Within ML-r2SCAN+rVV10 and r2SCAN, CaTa2O7H2 [Amm2, No. 38] is found to have a highest longitudinal piezoelectric charge constant d of 9.9 pC/N.

Within ML-r2SCAN+rVV10 and r2SCAN, ordered Zn0.875Hg0.125Te0.125Se0.375S0.5 [Cc, No. 9] is found to have a highest longitudinal piezoelectric charge constant d of 1.9 pC/N.

Within ML-r2SCAN, Tl3AsO4 [P6_3, No. 173] is found to have a highest longitudinal piezoelectric charge constant d of 13.2 pC/N.

Within ML-r2SCAN, Mg4OCl6 [P2_12_12_1, No. 19] is found to have a highest longitudinal piezoelectric charge constant d of 1.5 pC/N.

InPd2Zr2As [I-42d, No. 122] was studied in ML-r2SCAN, where its highest longitudinal piezoelectric charge constant d equals 0.9 pC/N.

AgGaSSe [Cc] was studied in ML-r2SCAN+rVV10 and r2SCAN, where its highest longitudinal piezoelectric charge constant d equals 7.1 pC/N.

VNbAg6Te8 [P-4m2, No. 115] was studied in ML-r2SCAN+rVV10 and r2SCAN, where its highest longitudinal piezoelectric charge constant d equals 10.0 pC/N.

Be2Sr2O2TeS [P31m, No. 157] was studied in ML-r2SCAN, where its highest longitudinal piezoelectric charge constant d equals 5.2 pC/N.

Within ML-r2SCAN+rVV10 and r2SCAN, ordered Mg0.5Zn0.5Te0.25Se0.75 [C2, No. 5] is found to have a highest longitudinal piezoelectric charge constant d of 2.7 pC/N.

Within ML-r2SCAN, La2Be2GeO7 [P-421m] is found to have a highest longitudinal piezoelectric charge constant d of 1.3 pC/N.

In4SrS7 [Pmn2_1, No. 31] was studied in ML-r2SCAN, where its highest longitudinal piezoelectric charge constant d equals 17.0 pC/N.

Within ML-r2SCAN and HSE06, MnCa2Te2F2 [P-4m2, No. 115] is found to have a highest longitudinal piezoelectric charge constant d of 1.9 pC/N.

Na2Si2O5 [Ccc2, No. 37] was studied in ML-r2SCAN, where its highest longitudinal piezoelectric charge constant d equals 5.9 pC/N.

Within ML-r2SCAN, MgAsP [P2_13, No. 198] is found to have a highest longitudinal piezoelectric charge constant d of 0.8 pC/N.

Within ML-r2SCAN+rVV10 and r2SCAN, VTaNa6Se8 [P-4m2, No. 115] is found to have a highest longitudinal piezoelectric charge constant d of 12.2 pC/N.

Mg2C5N8 [Cc, No. 9] was studied in ML-r2SCAN, where its highest longitudinal piezoelectric charge constant d equals 3.3 pC/N.

LiNH2 [I-4] was studied in ML-r2SCAN, where its highest longitudinal piezoelectric charge constant d equals 2.8 pC/N.

Within ML-r2SCAN+U and HSE06, WCoNdLiO6 [P2_1, No. 4] is found to have a highest longitudinal piezoelectric charge constant d of 4.1 pC/N.

NbInZn2N4 [Pmn2_1, No. 31] was studied in ML-r2SCAN, where its highest longitudinal piezoelectric charge constant d equals 4.8 pC/N.

Ga2ZnSe3S [P1, No. 1] was studied in ML-r2SCAN, where its highest longitudinal piezoelectric charge constant d equals 1.4 pC/N.

ZrF4 [Fdd2] was studied in ML-r2SCAN and HSE06, where its highest longitudinal piezoelectric charge constant d equals 4.2 pC/N.

Within ML-r2SCAN, As6Al2SiS14 [P3, No. 143] is found to have a highest longitudinal piezoelectric charge constant d of 13.3 pC/N.

CuGe3P3 [Pmc21] was studied in ML-r2SCAN, where its highest longitudinal piezoelectric charge constant d equals 2.8 pC/N.